Machine-learning estimates, not calculations

cubic YPd₃ (111)/cubic SrPd₂ (111) junction / ML-estimated r²SCAN+rVV10 / work of separation 2.68 J/m2
rhombohedral Bi₂GeTe₄ (0001)/trigonal BaZnO₂ (0001) junction / ML-estimated r²SCAN+rVV10 / work of separation 0.35 J/m2
M'-GdTaO₄ (001)/cubic K₂Se (110) junction / ML-estimated r²SCAN+rVV10 / work of separation 0.73 J/m2
tetragonal WSi₂ (001)/fluorite-type PtIn₂ (111) junction / ML-estimated r²SCAN+rVV10 / work of separation 1.8 J/m2
monoclinic NbSe₃ (001)/cubic Rb₂PtCl₆ (100) junction / ML-estimated r²SCAN+rVV10 (remark: this method failed a lab check: work of separation) / work of separation 0.18 J/m2
orthorhombic FeAl₆ (001)/zircon-type CaCrO₄ (100) junction / ML-estimated r²SCAN+rVV10 (remark: this method failed a lab check: work of separation) / work of separation 2.24 J/m2
β-W (100)/trigonal HfTe₂ (0001) junction / ML-estimated r²SCAN+rVV10 / work of separation 1.66 J/m2
cubic V₃Sb (110)/orthorhombic CaAg (010) junction / ML-estimated r²SCAN+rVV10 / work of separation 2.1 J/m2
Fd-3m PrPt2(110) on I4/mmm TiAl3(112) / ML-estimated r²SCAN+rVV10 / work of separation 3.32 J/m2
CoAl(110) on Ca-ended CaTiO3(010) (orthorhombic perovskite structure) / ML-estimated r²SCAN+rVV10 (remark: this method failed a lab check: a work of adhesion's change between two substrates) / work of separation 0.94 J/m2
cubic CoSi₂ (110)/hexagonal YB₂ (101̄1) junction / ML-estimated r²SCAN+rVV10 / work of separation 2.96 J/m2
AgMg (110) in contact with MoN (0001) / ML-estimated r²SCAN+rVV10 (remark: this method has passed no lab check, and failed one on pairs that react) / work of separation 2.61 J/m2
hexagonal NiSb (101̄0)/hexagonal Ru (101̄0) junction / ML-estimated r²SCAN+rVV10 / work of separation 2.73 J/m2
cubic AcH₂ (111)/rhombohedral Sb₂Te₂Se (0001) junction / ML-estimated r²SCAN+rVV10 (remark: this method failed a lab check: work of separation) / work of separation 1.12 J/m2
Fm-3m Ag(100) on R-3m NaYS2(0001) / ML-estimated r²SCAN+rVV10 (remark: this method failed a lab check: work of separation) / work of separation 0.39 J/m2
monoclinic Pd₇Se₂ (101̄)/orthorhombic Pd₇Se₄ (010) junction / ML-estimated r²SCAN+rVV10 / work of separation 2.34 J/m2
tetragonal Cu₂CdSnS₄ (001)/tetragonal BaTiO₃ (100) junction / ML-estimated r²SCAN+rVV10 / work of separation 0.87 J/m2
hexagonal YCu₅ (101̄0)/2H-AgAlO₂ (112̄0) junction / ML-estimated r²SCAN+rVV10 (remark: this method failed a lab check: work of separation) / work of separation 2.7 J/m2
orthorhombic Pt₂Ge₃ (100)/hexagonal Nb₂GaC (101̄0) junction / ML-estimated r²SCAN+rVV10 / work of separation 2.61 J/m2
TiN(001) on NaF(110) (rock salt structure) / ML-estimated r²SCAN+rVV10 (remark: this method failed a lab check: a work of adhesion's change between two substrates) / work of separation 0.72 J/m2
orthorhombic Ta₃N₅ (110)/rhombohedral Ga₂O₃ (011̄2) junction / ML-estimated r²SCAN+rVV10 / work of separation 1.74 J/m2
fcc Cu (100)/cubic ScB₁₂ (100) junction / ML-estimated r²SCAN+rVV10 / work of separation 3.29 J/m2
monoclinic Ba₃As₁₄ (011)/zircon-type HfSiO₄ (101) junction / ML-estimated r²SCAN+rVV10 / work of separation 0.55 J/m2
hexagonal BaAg₅ (0001)/cubic MgPd (100) junction / ML-estimated r²SCAN+rVV10 / work of separation 2.43 J/m2
hexagonal Nb₄AlC₃ (0001)/tetragonal YB₄ (100) junction / ML-estimated r²SCAN+rVV10 / work of separation 3.02 J/m2
P213 CoSi(100) on P63/mmc ZrNi3(10-10) / ML-estimated r²SCAN+rVV10 / work of separation 4.08 J/m2
Sb (0001) in contact with zinc blende-type SiC (110) / ML-estimated r²SCAN+rVV10 (remark: this method failed its lab check) / work of separation 1.18 J/m2
Pm-3m YAg(100) on Cmcm ZrSi(010) / ML-estimated r²SCAN+rVV10 / work of separation 2.64 J/m2
hexagonal Zr (101̄1)/orthorhombic CaZrO₃ (001) junction / ML-estimated r²SCAN+rVV10 (remark: this method failed a lab check: work of separation) / work of separation 2.16 J/m2
Pm-3n Nb3Ge(111) on P63mc Ru7B3(0001) / ML-estimated r²SCAN+rVV10 / work of separation 5.77 J/m2
hexagonal Ti₂GaC (0001)/cubic ZrO₂ (111) junction / ML-estimated r²SCAN+rVV10 (remark: this method failed a lab check: work of separation) / work of separation 2.51 J/m2
Re (0001) in contact with Ni₂B (112) / ML-estimated r²SCAN+rVV10 (remark: this method has passed no lab check, and failed one on pairs that react) / work of separation 4.99 J/m2